* Ta3Si [Pm-3n], Ta and Si on each other's sites, charge: 0: ML-r2SCAN energy to exchange two nearby atoms 0.69 eV
* Pd21Ge8 [No. 88], Ge–Pd exchange defect, charge: 0: ML-r2SCAN energy to exchange two nearby atoms 1.65 eV
* SnNi3 [Pm-3m], Sn and Ni on each other's sites, charge: 0: ML-r2SCAN energy to exchange two nearby atoms 2.15 eV
* NiCd6MgPo8 [No. 146], Cd–Mg exchange defect, charge: 0: ML-r2SCAN+rVV10 energy to exchange two nearby atoms -0.14 eV
* Ru7Rh [No. 69], Ru–Rh exchange defect, charge: 0: ML-r2SCAN energy to exchange two nearby atoms -0.11 eV
* MnCr2Se4 [Fd-3m], Cr and Mn on each other's sites, charge: 0: ML-r2SCAN energy to exchange two nearby atoms 1.47 eV
* Hf2FeZnO6 [No. 1], Fe–Zn exchange defect, charge: 0: ML-r2SCAN+U energy to exchange two nearby atoms -0.15 eV
* Ga3YO6 [No. 61], Y–Ga exchange defect, charge: 0: ML-r2SCAN energy to exchange two nearby atoms 1.75 eV